Please note that all values here are machine-learned estimates of the indicated method's results, not actual calculations or measurements. Some random noise has been added.

Our ML-HSE estimate of the stepwise interstitial binding energy for an interstitial O atom trapped by a dopant-vacancy complex of composition N3V in diamond cubic Si (Fd-3m) (remark: all defects neutral) is about 1.2 eV.
The table lists the ML-HSE incremental binding energy (separate cluster and interstitial minus the combined complex, all neutral) for a single Co interstitial added to a vacancy decorated with four Be on adjacent substitutional sites in diamond cubic Si as 1.3 eV.
According to ML-HSE, the pair binding energy for neutral pair from neutral constituents (positive means attraction) for a complex of a substitutional Sr atom and a substitutional Sn atom (SrSi–SnSi) in diamond cubic Si (Fd-3m) equals about 0.6 eV.
When the C2V cluster in diamond-cubic Ge (Fd-3m) with one O atom in an interstitial position attached (remark: all defects neutral) is treated with ML-HSE, the incremental interstitial binding energy is about 1.81 eV.
This section concerns the (Mg_Ge–Sn_Ge) defect complex in diamond-cubic germanium, whose binding energy of the complex (neutral pair from neutral constituents, > 0 is attractive) in ML-HSE is 0.2 eV.
[ML-HSE] The complex binding energy for neutral defects (isolated defects minus complex) for substitutional yttrium adjacent to the manganese interstitial in diamond-cubic Ge is 1.8 eV.
The ML-HSE data give the total binding energy for a single GeC3V defect in Si (silicon) (remark: all defects neutral) as 1.7 eV.
Checked the ML-HSE binding energy (positive if they attract) (between neutral defects) for the carbon-oxygen pair ($\mathrm{C_{i}}$–$\mathrm{O_{Ge}}$) in zincblende Si$_{0.5}$Ge$_{0.5}$ (alloy in an ordered configuration) and got 2.83 eV.
Checked the ML-HSE total binding energy (fully separated minus clustered, neutral charge states throughout) for a dopant-vacancy complex of composition N2SeV in diamond-cubic Ge and got about 5.31 eV.
Checked the ML-HSE binding energy (positive if they attract) (between neutral defects) for Ba on Si's site next to interstitial Ta in diamond cubic Si (Fd-3m) and got 2.42 eV.
Modelling Ba on Si's site next to Sr on Si's site in diamond cubic Si (Fd-3m) with ML-HSE, one finds that the binding energy (energy cost of separating the pair) for neutral defects is 2.31 eV.
The ML-HSE prediction for the binding energy (positive means attraction) for neutral pair from neutral constituents of Mo on Ge's site next to interstitial Au in diamond-cubic Ge (Fd-3m) is about 1.4 eV.
For a pair made of a Co atom occupying a Si lattice site and a Sb atom occupying a Si lattice site (CoSi–SbSi) in zinc-blende Si0.5Ge0.5 (modeled as an ordered alloy), the binding energy (positive if they attract) (between neutral defects) expected from ML-HSE is about 1.5 eV.
The ML-HSE prediction for the interstitial-to-cluster binding energy of one S atom in an interstitial position trapped by a vacant site bordered by four Sb in substitutional positions in Si (remark: all defects neutral) is 0.2 eV.
